Values estimated by a neural network for possibly hypothetical materials.

Calculations on ScCdAgTe3 in Cm, no. 8 with ML-r²SCAN+rVV10 and r²SCAN yield a strongest infrared line of 190 cm-1. Calculations on beryllium perrhenate in P-3m1, no. 164 with ML-r2SCAN meta-GGA yield a strongest infrared line of 910 cm-1. Calculations on RbNaSn2Br6 in R3 with ML-r²SCAN+rVV10 and HSE06 yield a strongest infrared line of 115 cm-1. Calculations on MoTiMg2O6 in I4/mmm, no. 139 with ML-r²SCAN+U and HSE06 yield a strongest infrared line of 314 cm-1. With ML-r²SCAN+U and HSE06, we obtain for Mo2TlRbP2O10F2 in Cm, no. 8 a strongest infrared line of 922 cm-1. Calculations on Ce5Lu15Ni12Sb8S36 in P3m1 with ML-r²SCAN and PBEsol+U yield a strongest infrared line of 214 cm-1. Calculations on SnMgCu2Te4 in I-42m, no. 121 with ML-r²SCAN+rVV10 and r²SCAN yield a strongest infrared line of 246 cm-1. With ML-r2SCAN meta-GGA, we obtain for PdPtBa2O6 in I4/m, no. 87 a strongest infrared line of 557 cm-1.